Surrogate-model predictions

surrogate r2SCAN+rVV10 gives P63/mmc Ti3Al(0001) on I41/amd Mo2N(001) a work of separation of 4.1 J/m².

surrogate r2SCAN+rVV10 gives Fm-3m ScS(100) on Cmcm TiSi2(021) a work of separation of 1.4 J/m².

surrogate r2SCAN+rVV10 predicts that CdBr2(0001) [4H polytype] covered by fcc Co(100) (remark: this method failed a lab check: work of separation) has a work of separation of 0.4 J/m².

surrogate r2SCAN+rVV10 predicts that Mo2GaC(0001) covered by InTe(110) has a work of separation of 2.8 J/m².